Neural-network predictions for real and hypothetical materials.

We ran ML-r2SCAN on Ba<sub>2</sub>Pt<sub>6</sub>SiAs (P2/m) and found that its E is 91 GPa.